{"compound": "cubic LiBe2(CN2)F3", "space_group": "Fd-3m, No. 227", "method": "ML-DFT-r2SCAN", "reflectance below the gap": 0.0436}
{"compound": "Cs2TiF6", "space_group": "P-1", "method": "ML-DFT-HSE06", "reflectance below the gap": 0.0381}
{"compound": "orthorhombic BT4", "space_group": "Pmmn, No. 59", "method": "ML-r2SCAN and r2SCAN+rVV10", "reflectance below the gap": 0.150}
{"compound": "monoclinic Hf8SeS3N8", "space_group": "Pm, No. 6", "method": "ML-DFT-r2SCAN", "reflectance below the gap": 0.214}
{"compound": "ZnZrTiO5", "space_group": "P212121", "method": "ML-DFT-HSE06", "reflectance below the gap": 0.120}
{"compound": "trigonal SrZn2O3", "space_group": "P3_2, No. 145", "method": "ML-DFT-r2SCAN", "reflectance below the gap": 0.104}
{"compound": "monoclinic CoCuPdS4", "space_group": "P2_1/m, No. 11", "method": "ML-DFT-r2SCAN", "reflectance below the gap": 0.405}
{"compound": "tetragonal Zr2SiO6", "space_group": "I4_1/a, No. 88", "method": "ML-DFT-r2SCAN", "reflectance below the gap": 0.128}
{"compound": "monoclinic CuGa(SeO4)2", "space_group": "C2/m, No. 12", "method": "ML-DFT-r2SCAN", "reflectance below the gap": 0.107}
{"compound": "tetragonal CsSn2Cl5", "space_group": "I4/mcm, No. 140", "method": "ML-DFT-HSE06", "reflectance below the gap": 0.103}
{"compound": "Ag2GeTeSe2", "space_group": "Cmc21", "method": "ML-DFT-HSE06", "reflectance below the gap": 0.242}
{"compound": "orthorhombic dipotassium pentafluoroaluminate", "space_group": "Cmcm, No. 63", "method": "ML-DFT-r2SCAN", "reflectance below the gap": 0.0255}
{"compound": "tetragonal Cr2Bi2Br5F5", "space_group": "P4_2/mmc, No. 131", "method": "ML-r2SCAN+rVV10 and PBEsol", "reflectance below the gap": 0.147}
{"compound": "Cd2V2Se7", "space_group": "C2/m", "method": "ML-DFT-r2SCAN", "reflectance below the gap": 0.299}
{"compound": "Ca3SnHgS2O8", "space_group": "Pm-3m", "method": "ML-DFT-HSE06", "reflectance below the gap": 0.113}
{"compound": "monoclinic ZnMnF4", "space_group": "P2_1/c, No. 14", "method": "ML-r2SCAN+U and HSE06", "reflectance below the gap": 0.0420}
{"compound": "monoclinic Sr9Cu3Sn4As2O18", "space_group": "C2/m, No. 12", "method": "ML-DFT-HSE06", "reflectance below the gap": 0.140}
{"compound": "Zn3WN4", "space_group": "Pmn21", "method": "ML-DFT-r2SCAN", "reflectance below the gap": 0.186}
{"compound": "rhombohedral Mn3Ga7O13F", "space_group": "R3c, No. 161", "method": "ML-r2SCAN+U and HSE06", "reflectance below the gap": 0.093}
{"compound": "monoclinic Zn3ZrO5", "space_group": "Pc, No. 7", "method": "ML-DFT-HSE06", "reflectance below the gap": 0.110}
{"compound": "monoclinic SrMo2TeO9", "space_group": "P2_1, No. 4", "method": "ML-DFT-r2SCAN", "reflectance below the gap": 0.120}
{"compound": "triclinic uranium(IV) oxide phosphate", "space_group": "P-1, No. 2", "method": "ML-r2SCAN+U and HSE06", "reflectance below the gap": 0.075}
{"compound": "monoclinic TlSn2Br5", "space_group": "P2_1/m, No. 11", "method": "ML-DFT-HSE06", "reflectance below the gap": 0.155}
{"compound": "Ba2Nb2O7", "space_group": "Pnma", "method": "ML-r2SCAN+rVV10 and HSE06", "reflectance below the gap": 0.123}
{"compound": "cubic calcium molybdenum oxide", "space_group": "Ia-3d, No. 230", "method": "ML-DFT-HSE06", "reflectance below the gap": 0.080}
{"compound": "triclinic MgAl2B28", "space_group": "P1, No. 1", "method": "ML-DFT-HSE06", "reflectance below the gap": 0.248}
{"compound": "tetragonal AgBe2GaS4", "space_group": "I-42m, No. 121", "method": "ML-DFT-r2SCAN", "reflectance below the gap": 0.166}
{"compound": "monoclinic sodium strontium orthoborate", "space_group": "P2_1/c, No. 14", "method": "ML-DFT-HSE06", "reflectance below the gap": 0.0584}
{"compound": "cubic elpasolite Cs2KInCl6", "method": "ML-r2SCAN+U and HSE06", "reflectance below the gap": 0.0548}
{"compound": "tetragonal zirconium oxide sulfide", "space_group": "P4/nmm, No. 129", "method": "ML-DFT-HSE06", "reflectance below the gap": 0.236}
{"compound": "tetragonal Sr2LiTiFe2BrO7", "space_group": "P4/nmm, No. 129", "method": "ML-r2SCAN+U+rVV10 and HSE06", "reflectance below the gap": 0.121}
{"compound": "tetragonal (CH4)2VO(P2O7)", "space_group": "P4bm, No. 100", "method": "ML-DFT-HSE06", "reflectance below the gap": 0.0536}